Estimates, from a fitted model

For each compound: ML-estimated band gap [electron-volts]; ML-estimated formation energy [eV atom⁻¹]
HgHS is 2.4, -0.11
TiCo0.66Pt0.34O3 is 1.9, -2.4
Al0.63Ga0.37P is 2.4, -0.69
Cu0.9Ba0.1O is 1.1, -1.0
Cd0.7Zn0.3O is 2.6, -1.4
Cd0.56Hg0.44Se is 0.74, -0.49
BaFe2Sb2 is 0.15, -0.44
Cu0.75Mn0.25I2 is 2.0, -0.38
CsCd3.8Hg0.2Ga5Te12 is 1.6, -0.52
Ho2S2.85O0.15 is 2.7, -2.4
Al3Ca2CsO7 is 6.0, -3.3
Ag0.4Cu1.6O is 2.1, -0.52
CdSnN2 is 0.9, 0.06
ZnSnTe3 is 0.8, -0.35
Ga1.71Mg0.29O3 is 5.1, -2.4
Ni0.99Fe0.01O is 3.8, -1.3